# A fitted model's guesses for real and hypothetical materials

## Pnma Sb2Se3(100) on P4mm BaTiO3(110)
ML-r²SCAN+rVV10 with HSE06 band edges results
VBO (film relative to the substrate): 1.60 eV

## Sr3GeBiAu3 in R-3m, no. 166
ML-r2SCAN meta-GGA results
shear modulus G: 21.6 GPa